Approximate values: calculated results with some random noise added.

System: boron replacing silicon neighboring nitrogen replacing oxygen in hafnon (hafnium silicate) (remark: B_Si–N_O(+1) has rearranged away from the named sites); functional: approximate HSE06; (-/+) transition level above the valence band: 2.4 eV.
According to approximate PBE0, the (+/2+) double donor level above the valence band for hafnium replacing zirconium neighboring a missing oxygen atom in monoclinic zirconia (P21/c) equals about 3.84 eV.
The approximate HSE06 value of the (+/3+) transition level above the valence band for oxygen replacing carbon neighboring an interstitial hydrogen atom in 3C-silicon carbide (F-43m) is 0.6 eV.
The approximate r²SCAN (3-/-) transition level above the valence band for carbon replacing oxygen neighboring an interstitial copper atom in alpha-quartz silica (P3221) (remark: the host may rearrange around C_O–Cu_i(-3); C_O–Cu_i(-3) may not be converged) is 6.87 eV.
Within the approximate PBE0 approximation, the (2+/3+) triple donor level above the valence band for strontium replacing hafnium neighboring tungsten replacing hafnium in HZO (Pc, an ordered alloy) (remark: the host may rearrange around Sr_Hf–W_Hf(+3); the host may rearrange around Sr_Hf–W_Hf(+2)) takes the value about 0.88 eV.
In the case of N on O's site next to N on O's site in HfO2 (Pca21), the (+/2+) double donor level above the valence band from approximate PBE0 is 2.78 eV.
Applied to phosphorus replacing silicon neighboring an interstitial oxygen atom in β-silicon nitride, approximate PBE0 gives the (0/+) donor level above the valence band as 2.00 eV.
The approximate HSE06 value of the (-/+) transition level above the valence band for nitrogen replacing oxygen neighboring tin replacing hafnium in monoclinic hafnium oxide (P21/c) is about 1.5 eV.
